- NaAuHfO3 (P-1), (21-1) surface: ML-r2SCAN surface energy 0.75 J/m²
- Mo31Ga (Fm-3m), (100) surface: ML-r2SCAN surface energy 3.17 J/m²
- HfZn4GaCu3Rh3 (P-62m), (10-10) surface: ML-r2SCAN surface energy 1.52 J/m²
- X1-Y<sub>2</sub>SiO<sub>5</sub>, (112) slab: ML-r2SCAN surface energy 1.06 J/m²
- DyAlSi (Cmcm, orthorhombic), (011) slab: ML-r2SCAN surface energy 1.28 J/m²
- Ni<sub>6</sub>Zn<sub>5</sub>Ga (P2/m, monoclinic), (001) slab: ML-r2SCAN surface energy 1.74 J/m²
- Rb2Mg3Te4 (Pm), (10-1) surface: ML-r2SCAN+rVV10 surface energy 0.35 J/m²
- Ga<sub>4</sub>Ni<sub>7</sub>Hg<sub>2</sub> (P2<sub>1</sub>2<sub>1</sub>2, orthorhombic), (101) slab: ML-r2SCAN surface energy 1.29 J/m²
- TiMoPt<sub>2</sub> (P4/mmm, tetragonal), (103) slab: ML-r2SCAN surface energy 2.47 J/m²
- Pd<sub>3</sub>Mg (I4/mmm, tetragonal), (001) slab: ML-r2SCAN surface energy 1.63 J/m²
- La2PtZn3Al4 (P-4m2), (100) surface: ML-r2SCAN surface energy 1.26 J/m²
- Cs<sub>4</sub>Rb<sub>4</sub>Ca<sub>7</sub>CuAs<sub>8</sub> (P4mm, tetragonal), (100) slab: ML-r2SCAN+rVV10 surface energy 0.45 J/m²